Estimates for ideal, clean interfaces

formula, theory, remark, work of separation [J m-2]
rhombohedral Ni3S2(01-12) on cubic Rb2PbCl6(110), estimated r²SCAN+rVV10, this method failed a lab check: work of separation, 0.91
B2 TbZn(110) on ReO3-type ScF3(110), estimated r²SCAN+rVV10, this method failed a lab check: work of separation, 0.9
rhombohedral AlF3(10-14) on cubic C(110), estimated r²SCAN+rVV10, -, 0.32
tetragonal Zr3GeO8(001) on rhombohedral BaNiF6(10-10), estimated r²SCAN+rVV10, -, 0.59
face-centered cubic Pt(100) on body-centered cubic W(110), estimated r²SCAN+rVV10, -, 5.89
D0a Cu3Al(001) on tetragonal AgAlS2(110), estimated r²SCAN+rVV10, this method failed a lab check: work of separation, 1.43
R-3m Bi(0001) on Fm-3m K2O(111), estimated r²SCAN+rVV10, this method failed a lab check: work of separation, 0.42
rock-salt NbN(100) on tetragonal YPO4(110), estimated r²SCAN+rVV10, this method failed a lab check: work of separation, 0.92
hexagonal Hf2S(0001) on orthorhombic SiSe2(100), estimated r²SCAN+rVV10, this method failed a lab check: work of separation, 2.67
monoclinic SrBi2O4(100) on MoSi2-type OsAl2(001), estimated r²SCAN+rVV10, -, 1.02
tetragonal V3B2(201) on orthorhombic Al2TiO5(010), estimated r²SCAN+rVV10, this method failed a lab check: work of separation, 1.83
cubic SrPd2(100) on cubic Yb(110), estimated r²SCAN+rVV10, -, 2.48
Im-3m Fe(110) on P63mc KSnAs(10-10), estimated r²SCAN+rVV10, this method failed a lab check: work of separation, 1.51
Cu3Au-type VIr3(110) on cubic HgF2(100), estimated r²SCAN+rVV10, this method failed a lab check: work of separation, 3.13
P63/mcm Zr5Ge3(0001) on Imm2 SrSi6N8(010), estimated r²SCAN+rVV10, this method failed a lab check: work of separation, 2.1
P4132 Mo3Al2C(110) on I-42d ZnSiAs2(110), estimated r²SCAN+rVV10, this method failed a lab check: work of separation, 2.16
cubic YZn(100) on cubic Mo3Si(110), estimated r²SCAN+rVV10, -, 3.93
Fe(110) on top of Mo2C(101) (ζ-Fe2N type), estimated r²SCAN+rVV10, "this method has passed no lab check, and failed one on pairs that react", 4.35
hexagonal Ti(10-11) on hexagonal close-packed Lu(10-11), estimated r²SCAN+rVV10, -, 3.14
Mo(110) on top of BeO(10−10) (wurtzite type), estimated r²SCAN+rVV10, this method failed a lab check: a work of adhesion's change between two substrates, 1.14
Pnma IrSi(101) on Pmmn TaNi3(001), estimated r²SCAN+rVV10, -, 4.15
Pm-3m YPt3(100) on Fm-3m InTe(100), estimated r²SCAN+rVV10, -, 2.09
Fm-3m Rh(111) on Cmcm ZrTe5(010), estimated r²SCAN+rVV10, -, 1.39
cubic Fe(110) on cubic Nb3Al2C(100), estimated r²SCAN+rVV10, -, 4.09